Approximate values from a learned model:

Compound & Space group & System & Functional & Formation energy [eV] \\
\hline
NaFe2(SbO4)(SO4)2 & P-1 & neutral O vacancy, O-rich & ML-r2SCAN+rVV10 & 2.49 \\